{"formula": "orthorhombic Mg₉Cd₃Se₁₁S", "sg": "Cmmm, no. 65", "xc": "ML-r2SCAN+rVV10", "elastic constant (C33) [GPa]": 124}
{"formula": "rhombohedral NbVAgAs", "sg": "R3, no. 146", "xc": "ML-r2SCAN meta-GGA", "resistivity times mean free path along best axis [×10⁻¹⁶ Ω m²]": 35}